Estimated by a model fitted to DFT

{"compound": "monoclinic HfO2", "system": "interstitial Be atom directly beside a vacancy on the O sublattice", "method": "surrogate HSE06", "remark": "shallow levels aren't counted", "thermodynamic charge transition level (-1/-2) from the valence band [eV]": 5.34}
{"compound": "HfZrO4", "space_group": "Pc", "system": "O-on-Hf substitution adjacent to one Si atom in place of a host Hf atom, an ordered alloy", "method": "ML-estimated HSE06", "remark": "shallow levels aren't counted", "E(-1/-2) − E_VBM [eV]": 3.23}
{"compound": "wurtzite AlN", "system": "Te_N-V_Al pair", "method": "estimated HSE06", "remark": "shallow levels aren't counted", "transition level above valence band (+3/+2) [eV]": 0.96}
{"compound": "wurtzite ZnO", "space_group": "P63mc", "system": "Ni interstitial adjacent to Mn at a site normally held by Zn", "method": "estimated HSE06", "remark": "shallow levels aren't counted", "(+2/+1) level measured from the valence band maximum [eV]": 0.82}
{"compound": "wurtzite GaN", "space_group": "P63mc", "system": "nearest-neighbour pair of the Ga monovacancy and one Cl atom in an interstitial position", "method": "ML-estimated HSE06", "remark": "shallow levels aren't counted", "ε(+1/0) − E_V [eV]": 0.93}
{"compound": "cubic BN", "system": "first-neighbour pair formed by Be on the B sublattice and La occupying one B site", "method": "surrogate HSE06", "remark": "shallow levels aren't counted", "transition level above valence band (0/-1) [eV]": 1.86}
{"compound": "crystalline InGaZnO4, with Ga and Zn ordered in rows", "system": "complex of Y in place of one Ga atom and the In vacancy", "method": "estimated HSE06", "remark": "shallow levels aren't counted", "transition level above valence band (-2/-3) [eV]": 1.54}
{"compound": "quartz (SiO2)", "space_group": "P3221", "system": "nearest-neighbour pair of As substituting for O and an empty O lattice site", "method": "estimated HSE06", "remark": "shallow levels aren't counted", "thermodynamic charge transition level (+4/+3) from the valence band [eV]": 0.04}
{"compound": "rhombohedral LaAlO3", "system": "Lu substituting for La directly beside O at a site normally held by Al", "method": "estimated HSE06", "remark": "shallow levels aren't counted", "ε(-2/-3) above the valence band maximum [eV]": 4.15}
{"compound": "4H-SiC", "system": "complex of a chromium atom occupying a silicon site and phosphorus in place of one carbon atom", "method": "ML-HSE06", "remark": "shallow levels aren't counted", "ε(+2/+1) referenced to the valence band edge [eV]": 0.05}
{"compound": "β-Ga2O3", "system": "interstitial Li atom and Ga occupying one O site on neighbouring sites", "method": "ML-estimated HSE06", "remark": "shallow levels aren't counted", "transition level above valence band (+4/+2) [eV]": 2.11}
{"compound": "theta-Al2O3", "system": "substitutional Ti on the Al site adjacent to Re occupying one Al site", "method": "ML-estimated HSE06", "remark": "shallow levels aren't counted", "transition level above valence band (+2/+1) [eV]": 2.94}
{"compound": "ZrSiO4", "space_group": "I41/amd", "system": "Mg on Zr's site next to N on O's site", "method": "ML-HSE06", "remark": "shallow levels aren't counted", "ε(-1/-2) − E_V [eV]": 2.51}
{"compound": "monoclinic ZrO2", "space_group": "P21/c", "system": "nearest-neighbour configuration of one Te atom in place of a host O atom and Sc on the Zr sublattice", "method": "estimated HSE06", "remark": "shallow levels aren't counted", "+5/+3 thermodynamic level (from VBM) [eV]": 0.87}
{"compound": "diamond (C)", "system": "N_C-Be_i pair", "method": "ML-HSE06", "remark": "shallow levels aren't counted", "transition level for +2/+1 relative to the VBM [eV]": 0.36}
{"compound": "hexagonal La2O3", "space_group": "P-3m1", "system": "Lu substituting for La beside substitutional Cu on the La sublattice", "method": "surrogate HSE06", "remark": "shallow levels aren't counted", "thermodynamic 0/-1 level above the valence band [eV]": 1.57}